Estimates, from a fitted model

K1 Sb1 Te2 (room temperature) — ML-estimated thermal conductivity: 0.77 W/mK
Among its properties, Ni0.98Fe0.02O has an ML-estimated ΔH_f of -1.25 eV/atom.
For Cl6 Na3 Nd1 (Fm-3m, #225): ML-estimated band gap ≈ 3.60 eV
Sr3Bi2TeO8.55Se0.45 — ML-estimated energy gap: 2.39 electronvolts